Estimated by a model fitted to DFT

- I41/amd TbVO4(100) on Pmn21 Cu2ZnSiS4(010): ML-estimated r²SCAN+rVV10 separation work 0.81 J/m2
- trinickel phosphide (110) (I-4)/gadolinium antimonide (100) (Fm-3m) stack: ML-estimated r²SCAN+rVV10 separation work 1.92 J/m2
- P-3m1 Ni2In3(10-10) on Fm-3m HfN(100): ML-estimated r²SCAN+rVV10 separation work 2.18 J/m2
- CuAu (101) bonded to dinickel boride (112): ML-estimated r²SCAN+rVV10 (remark: this method has passed no lab check, and failed one on pairs that react) ideal work of separation (W_sep) 2.99 J/m2
- P-4m2 Ga2AsP(100) [zincblende (110)] on I-42m Cu2ZnGeS4(110): ML-estimated r²SCAN+rVV10 separation work 0.95 J/m2
- CuAu (001) (P4/mmm)/boron subphosphide (10-11) (R-3m) stack: ML-estimated r²SCAN+rVV10 (remark: this method failed a lab check: work of separation) separation work 2.95 J/m2
- osmium diantimonide (010) (Pnnm)/germanium (110) (Fd-3m) stack: ML-estimated r²SCAN+rVV10 separation work 1.94 J/m2
- palladium monogermanide (011) (Pnma)/Cu₃Au (100) (Pm-3m) stack: ML-estimated r²SCAN+rVV10 separation work 2.62 J/m2